These calculated values have been blurred a little, so none is exact

Calculations on tin on the indium site paired with a missing indium atom in InGaZnO4 in P2/m (an ordered alloy) with approximate HSE06 (remark: Sn_In–v_In(+2) can rearrange into a lower defect; the host may rearrange around Sn_In–v_In(+2); a lower state of Sn_In–v_In(+2) may be missing; the host may rearrange around v_In(0)) yield a binding energy for Sn_In(+1) + v_In(0) + h⁺ → Sn_In–v_In(+2) of 0.96 eV.
With approximate HSE06, we obtain for the La_Zr-Mg_Zr complex in baddeleyite (ZrO2) (remark: the host may rearrange around La_Zr–Mg_Zr(-1)) a binding energy for La_Zr(-1) + Mg_Zr(0) → La_Zr–Mg_Zr(-1) of 0.86 eV.
With approximate HSE06, we obtain for the -3 state of Fe_Y–V_Y pair in bixbyite Y2O3 (unpaired electrons: 5) a migration barrier (in all three dimensions) of 2.13 eV.
Calculations on a nearest-neighbor pair of Be replacing a Si atom and Al in place of one Si atom in 4H-SiC in P63mc with approximate HSE06 yield a binding energy (positive if they attract) (Fermi level at mid-gap) of -0.76 eV.
Calculations on a complex of a Ca atom occupying an Al site and Zr replacing an Al atom in alpha-Al2O3 with approximate HSE06 yield a ε(+2/+1) above the valence band maximum of 0.07 eV.
Calculations on the nearest-neighbour pair of the N_O substitutional defect and a single F atom replacing O in α-quartz SiO2 with approximate HSE06 (remark: F_O–N_O(0) has rearranged away from the named sites; the host may rearrange around F_O(0)) yield a neutral-state association energy of 4.99 eV.
Calculations on vacancy-assisted Cl on O sites (with V_O) in the +3 charge state in tetragonal SrTiO3 with approximate r2SCAN (remark: The guest and the vacancy have formal charges of one sign, so they may repel, and be kept together only by the definition) yield a migration energy (in all three dimensions) of 0.48 eV.
With approximate HSE06, we obtain for a single Mg atom replacing Ga directly beside Se substituting for As in zinc-blende GaAs a binding energy of the neutral pair of 1.82 eV.
With approximate HSE06, we obtain for the Mn interstitial [+2] in WS2 in P63/mmc (bulk 2H, unpaired electrons: 5) a diffusion barrier (within the (0 0 1) plane) of 1.01 eV.
Calculations on the Ti_Mg-V_Mg pair in the 0 charge state in MgO in Fm-3m (rock-salt) with approximate r2SCAN yield an energy barrier for diffusion (excluding formation) (in all three dimensions) of 2.74 eV.
With approximate HSE06, we obtain for N on the B sublattice as a nearest neighbour of C on the B sublattice in h-BN a transition level above valence band (0/-1) of 4.53 eV.
Calculations on C on O's site next to S on O's site in monoclinic HfO2 with approximate HSE06 (remark: a level of C_O–S_O may be missing) yield a +1/0 ionization level above the VBM of 2.77 eV.
With approximate HSE06, we obtain for a complex of Al replacing a Si atom and an Al_Si substitution in diamond cubic Si in Fd-3m a binding energy (positive if they attract) (Al_Si(-1) + Al_Si(-1) → Al_Si–Al_Si(-2)) of -0.63 eV.
Calculations on the Cd_Ga-P_N pair in wurtzite GaN with approximate HSE06 (remark: Cd_Ga–P_N(+5) can rearrange into a lower defect; Cd_Ga–P_N(+5) may not be converged; Cd_Ga–P_N(+4) can rearrange into a lower defect; Cd_Ga–P_N(+4) may not be converged; Cd_Ga–P_N can rearrange into a lower defect) yield a +5/+4 level, VBM-referenced of 0.25 eV.
Calculations on interstitially diffusing Li [+1] in zinc-blende ZnSe with approximate r2SCAN yield a kinetic barrier to long-range diffusion (in all three dimensions) of 0.85 eV.
Calculations on the C_O-Ga_In pair in bixbyite In2O3 with approximate HSE06 yield a E_C − ε(+4/+3) of 0.49 eV.